## Pm-3m FeRh(100) on Cmcm InVO4(112)
ML-r2SCAN+rVV10 with HSE06 band edges results
remark: this method failed a lab check
electron barrier: 1.01 eV